Machine-learning estimates for real and hypothetical materials:

We ran ML-DFT (r2SCAN) on Y3Cr4 (I4/mmm, #139) and found that its absorption of a small sphere in water (400 to 700 nm) is 15.4 μm²/μm³. We ran ML-DFT (r2SCAN) on BaY3CuSnTe7S8 (P-1) and found that its mean longitudinal polar phonon is 19.7 meV. We ran ML-r²SCAN+rVV10 with HSE06 band edges on Ibam Ba2ZnAs2(010) on P42/nmc ZrO2(100) and found that its conduction offset (film less substrate) is -1.17 eV. When Cu5ScO4 (P21/c) (at 300 K) is calculated with ML-DFT (r2SCAN), the frequency below which heat is carried (50%) is 51.9 cm-1. We ran ML-DFT (r2SCAN) on CaPtAg (F-43m) and found that its interband ε2 (1 eV) is 20.7. We ran ML-DFT (r2SCAN) on La3Y3InCu5Ni8 (P-6m2, #187) and found that its reflectance (550 nm) is 57.3 %. When Y2O2S (P-3m1) is calculated with ML-r²SCAN shifted to the HSE06 gap, the refractive index at 589 nm (across c) is 2.17. When TmV8ZnO16 (P-1) is calculated with ML-r²SCAN+U and HSE06, the highest polar longitudinal frequency is 761 cm-1.